orthorhombic Ce$_{2}$ScRhGa$_{3}$Sn$_{2}$ (Amm2) by ML-r²SCAN => ρ$_{calc}$ 7.3 g/cc
rhombohedral ordered Sr$_{0.5}$Ca$_{0.5}$Te (R$\bar{3}$m) by ML-r2SCAN+rVV10 shifted to the HSE06 gap => direct optical absorption onset E$_{onset}$ at 1 μm⁻¹ 3.3 eV
LaAsS3 (Pnma), (102) surface, from the bulk band edges by ML-r2SCAN+rVV10 => EA 4.4 eV
NiIrGe4 (P4/mmm) by ML-r²SCAN => second-order elastic constant C$_{13}$ 112 GPa
tetragonal HoRh$_{2}$Ru$_{2}$C (I4/mmm) by ML-r²SCAN => real relative permittivity (n² − k²) at 633 nm -2
tetragonal Sc$_{4}$RuAu (P4/mmm) by ML-r²SCAN => second-order elastic constant C$_{13}$ 63 GPa
Mg5Rh2 (C2/c) by ML-r²SCAN => bare conduction-electron plasma energy E$_{p}$ 4.0 eV
AgCuHgSiSe4 (Pc) by ML-r2SCAN+rVV10 => DOS effective mass m$_{d}$* of the conduction band 0.08 m₀